Machine-learning estimates, not calculations

InGaZnO4 in P2/m, Nb on Ga's site next to Zr on Zn's site, an ordered alloy
functional: estimated HSE
E_bind (positive if bound) for neutral pair from neutral constituents: -0.66 eV

HfO2 in Pca21, Al on Hf's site next to Nb on Hf's site
functional: estimated HSE
remark: shallow levels aren't counted
(6−/5−) level relative to the valence band maximum: 6.03 eV

ZrSiO4 in I41/amd, Na on Zr's site next to Sc on Zr's site
functional: ML-predicted HSE
remark: shallow levels aren't counted
(0/+) level relative to the valence band maximum: 0.34 eV

silicon, copper-nitrogen pair (Cu_i–N_Si)
functional: ML-HSE
E_bind (positive if bound) for (N_Si-Cu_i)^0 from N_Si^- + Cu_i^+: 1.51 eV